compound	space group	functional	hole Fröhlich coupling constant
MgSc2SiN4	I-42m	ML-DFT (r2SCAN)	1.54
CsCeS2	R-3m	ML-r²SCAN+rVV10 and r²SCAN	7.6
Ce6Si4S17	P-1	ML-DFT (r2SCAN)	7.9
BeHo2CdO5	Pnma	ML-DFT (r2SCAN)	3.8
Rb2LiRhF6	Fm-3m	ML-DFT (r2SCAN)	14.8
K4Mg3ZnAs4	P-42m	ML-DFT (r2SCAN)	1.72
LiCa4LaMg2S8	C2/m	ML-r²SCAN+rVV10 and r²SCAN	2.64
CdCa4O5	I-4m2	ML-DFT (r2SCAN)	4.0